Estimates, from a fitted model

# ML-estimated energy gap [eV]; ML-estimated bulk modulus [GPa]
Ba3MgGeN4: 2.0 73
orthorhombic PrAsO (Pnma): 0.76 96
MnH2NBr2: 3.3 19.4
(NH4)2IrBr6: 2.1 15.3
Tb2Pt2O7 (Fd-3m): 1.9 217
Pr1.9Lu0.1Be2GeO7: 5.4 149
ZrCrAgS4: 1.2 76
Cs2Sn0.99Ga0.01I5.97: 1.3 10.4
magnesium germanium phosphide: 2.1 71
SrHo0.8Er0.2Mn2O6: 1.3 169
Sc0.88Gd3.12S6: 1.7 82
Pr6S3.99O0.01N3Cl: 2.1 74
BiEuS8V2: 0.79 44.0
Ba3La6SnSe13: 2.0 53
BaHg2Se3: 1.6 35.6
SiSeO: 4.2 19.7